Values estimated by a neural network (not first-principles results):

ML-r2SCAN run on Ca2Co2Ir2Pt4Rh in Fmmm finished: rigidity modulus = 68 GPa
ML-r2SCAN run on S2SbTl in R-3m (remark: without LO-TO splitting) finished: highest phonon wavenumber at q = 0 (without LO–TO splitting) = 242 cm^-1
ML-r2SCAN run on InN3Zr2 in P2_1/m, temperature: 300 finished: average lattice thermal conductivity κL at 300 K without isotope scattering (Boltzmann transport equation, r2SCAN) = 6.1 W/m-K
ML-HSE06 run on Po4H3Cl4O4Rb in P-1 finished: electronic dielectric constant = 4.49
ML-r2SCAN+rVV10 run on InSeTe in C2/m finished: rigidity modulus = 12.4 GPa
ML-RPBE run on Ga5Ir6Zn (2 0 1) surface in Cmmm finished: *OH adsorption energy ΔE from RPBE = 0.29 eV
ML-r2SCAN+rVV10 on a learned potential's paths run on Bi2Se6Sr3 in Cmcm, Se diffusion via vacancies, ion charge: -2, path: the easiest finished: migration energy ΔEm = 0.91 eV
ML-r2SCAN+U run on CoF6Li6O in C2/m finished: effective mass of holes = 11.5 m0
ML-r2SCAN+rVV10 run on P42/mnm IrO2(110) on R-3m Bi2GeTe4(0001) (remark: this method failed a lab check) finished: work of separation W_sep = 0.89 J m-2
ML-r2SCAN run on amorphous SiO2/HfO2 stack with an oxide layer whose cations are 50% cesium and 50% tungsten at a combined areal density of 3.6×10¹⁴ cm⁻² (remark: a learned potential made the glass; this method failed a lab check; the HfO2 is largely crystalline) finished: ΔVth = -1.230 V
ML-r2SCAN+rVV10 run on cubic ScNi2(110)/hexagonal Ta2AlC(0001) interface (remark: this method failed a lab check) finished: work of separation W_sep = 4.64 J m-2
ML-r2SCAN run on a-SiO2/a-HfO2 interface with Ca–Ge oxide interlayer (cation ratio 50:50) (remark: a learned potential made the glass; this method failed a lab check; the HfO2 is largely crystalline) finished: ΔVth = -0.467 V